# Output of a DFT surrogate for known or invented materials

With ML-r2SCAN+rVV10, we obtain for Pb(111) bonded to BeAl2O4(101) (remark: this method failed a lab check) an interfacial work of separation of 0.54 J/m^2.
Calculations on Al(001) bonded to Mo-terminated Mo2B(001) with ML-r2SCAN+rVV10 (remark: this method failed a lab check) yield an interfacial work of separation of 4.18 J/m^2.
Calculations on Cr(110) bonded to YB6(111) with ML-r2SCAN+rVV10 (remark: this method failed a lab check) yield an interfacial work of separation of 3.16 J/m^2.
Calculations on Al3Sc(111) on TiO2(101) (anatase structure) with ML-r2SCAN+rVV10 (remark: this method failed a lab check) yield an interfacial work of separation of 1.18 J/m^2.